Estimates, from a fitted model

Columns: ML-estimated fundamental gap [eV]; ML-estimated bulk modulus K [GPa]; ML-estimated formation energy [eV/atom]
In2Na2SiSe6 2.64, 23.0, -0.86
Li1.94Na0.06SiO3 7.86, 74, -2.85
CaMgGe0.1Si1.9O6 7.61, 113, -3.29
EuHgGeO4 2.73, 85, -2.08
Sm0.75Er0.25BrO 4.80, 50.0, -3.27
CdLi2GeSe4 2.20, 40.8, -0.86
Cr2K4Se11 1.22, 18.2, -0.75
Ga0.9989Mn0.0011N 3.34, 206, -0.74